{"formula": "Ag2InGaS4", "sg": "I-42m, tetragonal", "xc": "ML-DFT-HSE06", "predicted band gap [eV]": 1.5}
{"formula": "Na3V3O9·6H2O", "sg": "P-1", "xc": "ML-DFT-HSE06", "predicted band gap [eV]": 4.8}